Mo₃Al₂GeLi₃ (No. 5) by ML-hybrid DFT (HSE06) → estimated band gap 0.00 eV
C14H10ClNO6 (P-1) by ML-hybrid DFT (HSE06) → estimated band gap 3.14 eV
BeSiAsP (No. 9) by ML-hybrid DFT (HSE06) → estimated band gap 1.71 eV
LiCeYS₄ (No. 74) by ML-GW (G0W0 from r2SCAN) → estimated band gap 2.70 eV
ZnSe₂ (No. 113) by ML-hybrid DFT (HSE06) → estimated band gap 2.04 eV
Sr5Ni2Sb5PtF7 (Cmcm) by ML-hybrid DFT (HSE06) → estimated band gap 0.00 eV
ZnCa₃O₄ (No. 225) by ML-hybrid DFT (HSE06) → estimated band gap 4.26 eV
CuMg₂AlSe₄ (No. 31) by ML-DD-RSH-CAM with spin-orbit coupling → estimated band gap 3.71 eV
Y₃ThO₆ (No. 11) by ML-hybrid DFT (HSE06) → estimated band gap 0.44 eV
Ba12GdSc3H4O16 (C2/c) by ML-hybrid DFT (HSE06) → estimated band gap 4.06 eV
BaCd₂WSe₅S (No. 1) by ML-hybrid DFT (HSE06) → estimated band gap 1.57 eV
Mg₄SnS₆ (No. 9) by ML-hybrid DFT (HSE06) → estimated band gap 3.26 eV